Surrogate-model predictions

Task: estimate the ML-r2SCAN+rVV10 result for I4/mmm TiH2(112) on Fm-3m TiN(100).
Answer: work of separation 2.68 J/m²